Compound  Symmetry  Case  Method  Remark  Result
Ca2Ge7O16  R-3, no. 148  vacancy on the Ca sublattice, in the growth that favours it most  ML-r2SCAN with HSE06 band edges  further charges may be stable  defect formation energy with EF halfway between the VBM and CBM 2.43 eV
PdRh2RuO6  R3, no. 146  -  ML-DFT (r2SCAN)  -  bulk elastic modulus 225 GPa